Estimates from a network trained on simulations for materials that may not exist (not simulated directly).

ML-r²SCAN+rVV10 run on Rb2Cd2BiAs (P4mm, #99) finished: bulk modulus = 24.4 GPa
ML-r2SCAN meta-GGA run on K2Mg5B4N8 (R3c, #161) finished: bulk modulus = 76 GPa
ML-r²SCAN+D4 run on CsNa8Br (P4mm) finished: bulk modulus = 8.6 GPa
ML-r²SCAN+rVV10 run on Cs6CdPb8 (Pa-3, #205) finished: bulk modulus = 12.0 GPa
ML-r²SCAN+rVV10 run on Sr2BiAlO6 (Cm) finished: bulk modulus = 148 GPa
ML-r2SCAN meta-GGA run on potassium hexafluoronickelate (Fm-3m, #225) finished: bulk modulus = 24.6 GPa
ML-r2SCAN meta-GGA run on Cr3ReB8 (Pm, #6) finished: bulk modulus = 296 GPa
ML-r2SCAN meta-GGA run on Mg7Ir6Pd14Pt12 (R-3m, #166) finished: bulk modulus = 201 GPa
ML-r2SCAN meta-GGA run on Cs2SrTi2O6 (I-42d, #122) finished: bulk modulus = 47.6 GPa
ML-r²SCAN+rVV10 run on Rb3YNp2S6 (C2/m) finished: bulk modulus = 47.0 GPa
ML-r²SCAN+rVV10 run on Ca2SbBr (Fd-3m, #227) finished: bulk modulus = 30.9 GPa
ML-r2SCAN meta-GGA run on Hf3Nb2Al3N (P63/mcm, #193) finished: bulk modulus = 158 GPa
ML-r²SCAN+rVV10 run on RhPt2Bi4 (C2/m, #12) finished: bulk modulus = 97 GPa
ML-r2SCAN meta-GGA run on Lu3Co2Ag3 (Cmcm) finished: bulk modulus = 85 GPa
ML-r2SCAN meta-GGA run on KGeH (P21/m) finished: bulk modulus = 17.8 GPa
ML-r2SCAN meta-GGA run on Ba8Pd5Ag (I-4) finished: bulk modulus = 25.8 GPa
ML-r2SCAN meta-GGA run on AlNp6O12 (R-3, #148) finished: bulk modulus = 165 GPa
ML-r²SCAN+U run on BaRhMoO6 (Cc, #9) finished: bulk modulus = 95 GPa
ML-r2SCAN meta-GGA run on Mn2Fe3Co4V9 (P4/mmm) finished: bulk modulus = 148 GPa
ML-r²SCAN+U run on Ca6V4Zn3O18 (I-4m2) finished: bulk modulus = 139 GPa
ML-r2SCAN meta-GGA run on V4CrRu (P3m1, #156) finished: bulk modulus = 212 GPa
ML-r2SCAN meta-GGA run on Sc40Ir7Ru32Pt (R3m, #160) finished: bulk modulus = 161 GPa
ML-r2SCAN meta-GGA run on Ba2Li10Zn3Fe8Sb8 (C222, #21) finished: bulk modulus = 51.7 GPa
ML-r²SCAN+rVV10 run on SrP2S6 (C2/c) finished: bulk modulus = 27.2 GPa